## InP₀.₅₆₂₅As₀.₄₃₇₅/Al₀.₄₃₇₅Ga₀.₅₆₂₅As₀.₅Sb₀.₅ heterojunction grown on InP(110)
ML-HSE06 + spin-orbit coupling results
remark: this method failed a lab check
conduction-band edge of Al₀.₄₃₇₅Ga₀.₅₆₂₅As₀.₅Sb₀.₅ above that of InAs₀.₄₃₇₅P₀.₅₆₂₅: 0.7 eV